Re(0001) on Ta2C(0001) (anti-CdI2 structure)
functional: ML-r2SCAN+rVV10
remark: this method failed a lab check
work of separation: 5.92 J/m²